Within ML-r2SCAN+rVV10, Ba12 Co8 La3 Sr1 in I4/mmm is found to have a shear modulus of 8.4 GPa.